Machine-learning estimates, not calculations

{"compound": "HfO2 (hafnium oxide)", "space_group": "Pca21", "system": "diffusion of oxygen-site arsenic via oxygen vacancies, polar orthorhombic, charge state -1", "method": "ML-predicted r2SCAN", "migration barrier [eV]": 2.98}
{"compound": "Al2O3", "space_group": "C2/m", "system": "Re migration by the interstitial mechanism, θ-phase, charge +1", "method": "surrogate r2SCAN", "migration barrier [eV]": 0.96}
{"compound": "3C-silicon carbide", "space_group": "F-43m", "system": "pair made of a selenium-on-silicon substitution and a carbon vacancy", "method": "surrogate HSE06", "binding energy (positive = bound) for p-type limit, E_F = E_v [eV]": -1.07}